Task: estimate the ML-r2SCAN+rVV10 with HSE06 band edges result for P-43m Cu3NbSe4(110) on R-3m CdCN2(01-12).
Answer: hole barrier from Cu3NbSe4 into CdCN2 0.73 eV

Q: What does ML-r2SCAN+rVV10 with HSE06 band edges give for P213 RuSi(100) on Pnma Ca2Ge(100)?
A: The hole barrier from RuSi into Ca2Ge is -0.13 eV.

Task: estimate the ML-r2SCAN+rVV10 with HSE06 band edges result for the AlGaN2(010) (Pmc21) [wurtzite (10-10)]/NaBr(100) (Fm-3m) interface.
Answer: hole barrier from AlGaN2 into NaBr 1.16 eV

Q: What does ML-r2SCAN+rVV10 with HSE06 band edges give for the Y3Al5O12(110) (Ia-3d)/BaZrO3(110) (Pm-3m) interface?
A: The hole barrier from Y3Al5O12 into BaZrO3 is -0.56 eV.

Task: estimate the ML-r2SCAN+rVV10 with HSE06 band edges result for the SiS2(100) (Ibam)/AlN(11-20) (P63mc) interface.
Answer: hole barrier from SiS2 into AlN -0.68 eV

Task: estimate the ML-r2SCAN+rVV10 with HSE06 band edges result for Fm-3m NaBr(110) on Fm-3m Rb2S(111).
Answer: hole barrier from NaBr into Rb2S -2.33 eV

Q: What does ML-r2SCAN+rVV10 with HSE06 band edges give for the BAs(110) (F-43m)/Si2N2O(010) (Cmc21) interface?
A: The hole barrier from BAs into Si2N2O is 2.50 eV.

Task: estimate the ML-r2SCAN+rVV10 with HSE06 band edges result for Pnma Sb2Se3(100) on Fm-3m SrSe(100).
Answer: hole barrier from Sb2Se3 into SrSe -0.23 eV

Task: estimate the ML-r2SCAN+rVV10 with HSE06 band edges result for the Ba3As14(011) (P21/c)/In5Cl9(01-12) (R-3c) interface.
Answer: hole barrier from Ba3As14 into In5Cl9 1.97 eV

Task: estimate the ML-r2SCAN+rVV10 with HSE06 band edges result for P63/mmc K3P(0001) on Pn-3m Cu2O(111).
Answer: hole barrier from K3P into Cu2O 0.55 eV

Q: What does ML-r2SCAN+rVV10 with HSE06 band edges give for P42/ncm AuBr(001) on F-43m BeTe(100)?
A: The hole barrier from AuBr into BeTe is -1.23 eV.

Q: What does ML-r2SCAN+rVV10 with HSE06 band edges give for the AlAs(110) (F-43m)/Cs2S(001) (Pnma) interface?
A: The hole barrier from AlAs into Cs2S is -0.17 eV.